A machine-learned model estimated all of the following values to approximate the stated functional; they are not calculations or measurements. Some random noise has been added.

[estimated r2SCAN] The energy of segregation (dopant at the optimal interface site minus dopant in the semiconductor) for the In_Si substitutional defect where Y meets Si(110) (remark: an idealized interface) is -0.6 eV.
The estimated HSE06 data give the defect-pair binding energy (all species neutral, positive for attraction) for SiGe, ordered as zinc blende (the real alloy is random) with substitutional Cd on the Si site sitting right next to an extra Na atom between lattice sites as 1.52 eV.
Going by estimated r2SCAN, the bulk-to-interface transfer energy (dopant energy at the best interface site minus that in the semiconductor) for the Re (hcp)/Si(110) interface with Pd at an interstitial site (remark: an idealized interface) should be -1.7 eV.
Note that the estimated HSE06 association energy (energy released on pairing, with all species neutral) for the nearest-neighbour configuration of a vacancy left by a missing La atom and the Pd_La substitutional defect in hexagonal La2O3 is -0.23 eV.
The value we adopt for the estimated r2SCAN interface segregation energy of an interface between CaSi and Ge(110) containing a substitutional Al atom (remark: an idealized interface) is about 0.02 eV.
System: the RuAl(110)/NaCl(110) (rock salt structure) stack with 1.4e15 atoms/cm² of Cr between the layers (remark: not checked against measurements); functional: estimated r2SCAN; relaxed work of separation (cost per unit area of detaching the film, with the impurity on the more favourable face): 0.6 J/m2.
